Learned estimates of DFT results for materials that may not exist (not calculations)

Calculations on β-Ga<sub>1.25</sub>Al<sub>0.75</sub>O<sub>3</sub>/β-Ga<sub>0.5</sub>Al<sub>1.5</sub>O<sub>3</sub> grown on β-Ga<sub>2</sub>O<sub>3</sub>(001) with an ML model of a dielectric-dependent hybrid + spin-orbit coupling (remark: this method failed a lab check) yield a ΔE<sub>c</sub> (β-Al<sub>1.5</sub>Ga<sub>0.5</sub>O<sub>3</sub> relative to β-Al<sub>0.75</sub>Ga<sub>1.25</sub>O<sub>3</sub>) of 0.6 eV.